Estimated by a model fitted to DFT

ML-estimated HSE06 gives a complex of a H atom at an interstitial site and a Na interstitial in cubic diamond (C) (remark: shallow levels aren't counted) a CBM-referenced depth of ε(+2/+1) of 4.9 eV.
ML-HSE06 predicts that a nearest-neighbor pair of Zn at an In site and Li substituting for In in zinc-blende InP (remark: shallow levels aren't counted) has a transition level above valence band (-1/-2) of 0.52 eV.
ML-HSE06 predicts that an interstitial N atom adjacent to Al on the Si sublattice in 4H-SiC [P63mc] has a binding energy of the complex formed via Al_Si(-1) + N_i(-1) → Al_Si–N_i(-2) of -0.31 eV.
ML-HSE06 predicts that a single Ag atom replacing La with the Y-on-La substitution as its nearest neighbour in A-La2O3 (remark: shallow levels aren't counted) has a transition level above valence band (0/-2) of 1.27 eV.
ML-estimated HSE06 gives Si substituting for O directly beside the B_Hf substitutional defect in monoclinic HfO2 (remark: shallow levels aren't counted) a distance of the +3/+1 level below the conduction band of 2.7 eV.
estimated HSE06 predicts that a V_Ti vacancy beside Ge on the Ti site in anatase TiO2 has an energy gain upon Ge_Ti(0) + v_Ti(0) → Ge_Ti–v_Ti(0) of 0.33 eV.
ML-estimated HSE06 predicts that a vacancy of O next to interstitial Cu in α-Al2O3 (remark: shallow levels aren't counted) has a location of ε(+4/+3) above the valence band edge of 1.54 eV.
estimated HSE06 gives the Na interstitial immediately neighbouring substitutional Fe on the Ce site in ceria (CeO2) a complex binding energy, Fe_Ce(-3) + Na_i(+1) → Fe_Ce–Na_i(-2) of 1.04 eV.